## Fe16Ge7Si9 (R3)
ML-r²SCAN results
magnetic moment per atom: 0.002 μB/atom

## AgSnSbSe3 (P21/m)
ML-r2SCAN + SOC results
energy separation of the spin-split valence bands: 0.00 meV

## La34Zn21Ni7AgIr3 (P4/mmm)
ML-r²SCAN results
largest principal plasma frequency: 2.86 eV

## C13H15AsO4 (P-1)
ML-r2SCAN + SOC results
coefficient α of the SOC-induced valence-band spin splitting: 0.0000 eV Å

## Pr8IO8F7 (R-3m)
ML-r²SCAN results
conduction-band effective mass parallel to the ab plane: 1.20 m₀

## SrY2HfSe6 (C2/m)
ML-HSE06 results
predicted direct band gap: 2.69 eV

## V2CoPt (I4/mmm)
ML-r²SCAN results
interband imaginary permittivity ε″ at 5 eV: 8.49

## Rh2InSb (Pmn21)
ML-r²SCAN results
largest principal plasma frequency: 5.26 eV